Surrogate-model predictions for known or invented materials

1. Rh3CuSmBa2O9 (P21/c, #14): ML-r2SCAN and HSE06 static εr 14.9
2. Sb2Rh2SeS (Immm, #71), (121) face: ML-r2SCAN+rVV10 ionization energy 5.03 eV